Machine-learning estimates, not calculations

* 4H-SiC, In_C-Se_C pair: ML-estimated HSE06 fixed-charge binding energy (q = +1) 0.83 eV
* wurtzite GaN (P63mc), Fe on Ga's site next to Si on N's site: ML-predicted HSE06 binding energy in the neutral charge state 0.96 eV
* β-Ga2O3 (C2/m), Mo_Ga-Si_Ga pair: surrogate HSE06 binding energy (positive if they attract) (Mo_Ga(0) + Si_Ga(+1) → Mo_Ga–Si_Ga(+1)) 0 eV
* monoclinic HfO2, nearest-neighbor pair of tellurium in place of one oxygen atom and tin at a hafnium site: ML-estimated HSE06 Fermi-level-dependent binding energy at mid-gap 0.78 eV
* bixbyite In2O3, complex of Sc in place of one In atom and interstitial Cl: ML-HSE06 binding energy of the neutral pair 0.36 eV
* monoclinic ZrO2 (P21/c), extra, interstitial N atom beside Ge substituting for Zr: surrogate HSE06 energy lowering upon pairing, Ge_Zr(+1) + N_i(+3) + h⁺ → Ge_Zr–N_i(+5) 1.51 eV
* rutile GeO2, complex of Na on the Ge sublattice and a vacant Ge site at nearest-neighbour separation: ML-HSE06 binding energy with pair and constituents neutral 2.55 eV
* wurtzite ZnO, nearest-neighbor pair of a Cl atom at an interstitial site and a Ta atom occupying a Zn site: surrogate HSE06 binding energy of the complex formed via Ta_Zn(+1) + Cl_i(+1) → Ta_Zn–Cl_i(+2) -0.24 eV
* diamond (C), antimony replacing a carbon atom beside an In_C substitution: ML-estimated HSE06 neutral complex dissociation energy 3.33 eV
* α-quartz SiO2, Sc_Si substitution next to a Li atom at an interstitial site: surrogate HSE06 energy released by the reaction Sc_Si(0) + Li_i(+1) → Sc_Si–Li_i(+1) 0.57 eV
* bulk 2H-MoS2, Nb replacing a Mo atom paired with Nb replacing a Mo atom: surrogate HSE06 fixed-charge binding energy for Nb_Mo(-1) + Nb_Mo(-1) → Nb_Mo–Nb_Mo(-2) -0.53 eV
* SiGe, ordered as zinc blende (the real alloy is random), B substituting for Ge and the S-on-Si substitution on neighbouring sites: ML-predicted HSE06 fixed-charge binding energy (q = +1) 0.62 eV
* Si-I, 1NN complex of P at a site normally held by Si with a single H atom replacing Si: ML-HSE06 binding energy (positive if they attract) (H_Si(-1) + P_Si(+1) → H_Si–P_Si(0)) 0.58 eV
* wurtzite BeO, Sb on Be's site next to Se on O's site: ML-predicted HSE06 binding energy of the complex formed via Sb_Be(-3) + Se_O(0) → Sb_Be–Se_O(-3) 1.5 eV
* α-Al2O3, Mg-on-Al substitution immediately neighbouring P at a site normally held by O: estimated HSE06 Fermi-level-dependent binding energy at mid-gap -0.36 eV
* zinc-blende GaAs, Fe substituting for Ga and a single F interstitial on neighbouring sites: ML-HSE06 binding energy of the pair in charge state 0 0.44 eV
* β-Si3N4 (P63/m), C substituting for N immediately neighbouring a single Ga atom replacing Si: ML-HSE06 binding energy of the pair in charge state -1 -0.05 eV